Estimates, from a fitted model

ML-estimated formation enthalpy per atom [eV atom⁻¹]
Tl₅F₂: -0.90
MgBiI₅: -0.68
Tl₂PtF₆: -1.77
Cs₂V: 0.21
LiGa₃H₂F₁₂: -2.72
Nb₂Ag₁₄Ge₃S₁₈: -0.39
Cs₂RbLuCl₆: -2.49
Cs₄Dy₂Sc₃Br₉Cl₁₀: -2.28
Fe0.14Co2.86O4: -1.37
KZrH₂: -0.35
MoO₄: -1.35
LiCd: -0.28
Ni₃Ag₂: 0.11
Cs2CuI4: -1.18
Y₂Te₃: -1.61
Ti₂CrFe: -0.17
ZrGe₃: -0.53
K2Se2: -1.10
Zr4Al2O: -1.20
RbCuSe: -0.80
ZrPb: -0.45
Mg₃Al₂H₁₂: -0.14
TeRh₁₆: 0.01
HfO3: -2.87